# A fitted model's guesses for materials that may not exist (not simulated directly)

When a (010)-oriented Cs$_3$FeI$_3$Br$_2$F surface (space group Pc, monoclinic) (from the bulk band edges) is calculated with ML-HSE06, the ionization potential is 6.09 eV.

When the (011) surface of Mg2SiSe4 (space group Pnma) (from the bulk band edges) is calculated with ML-HSE06, the ionization potential is 6.56 eV.

We ran ML-r2SCAN on a (100)-oriented Te$_2$Nb$_2$O$_7$ surface (space group P2$_1$, monoclinic) (from the bulk band edges) and found that its ionization potential is 4.95 eV.

We ran ML-HSE06 on a (100)-oriented PtP$_2$ surface (space group P2$_1$/c, monoclinic) (from the bulk band edges) and found that its ionization potential is 5.77 eV.

When a (11-4)-oriented Ni$_3$As$_2$O$_9$ surface (space group C2/c, monoclinic) (from the bulk band edges) is calculated with ML-r2SCAN+U, the ionization potential is 7.32 eV.

When a (130)-oriented Ca$_4$RhNbO$_8$ surface (space group Cmmm, orthorhombic) (from the bulk band edges) is calculated with ML-HSE06, the ionization potential is 4.58 eV.

We ran ML-HSE06 on the (13-1) surface of Mg4HgS5 (space group C2/m) (from the bulk band edges) and found that its ionization potential is 5.81 eV.

When a (0001)-oriented LaOI surface (space group R-3m, rhombohedral) (from the bulk band edges) is calculated with ML-HSE06, the ionization potential is 6.80 eV.